Q: What does ML-HSE06 with spin–orbit coupling give for the junction between InSb and InAs0.4375P0.5625, pseudomorphic on MgTe(001) (remark: this method failed a lab check)?
A: The CBO (InAs0.4375P0.5625 relative to InSb) is -0.46 eV.

Q: What does ML-HSE06 with spin–orbit coupling give for the junction between Zn0.4375Cd0.5625Se and Hg0.3125Mg0.6875Se, pseudomorphic on Zn0.5625Cd0.4375Se(001) (remark: this method failed a lab check)?
A: The CBO (Hg0.3125Mg0.6875Se relative to Zn0.4375Cd0.5625Se) is 0.00 eV.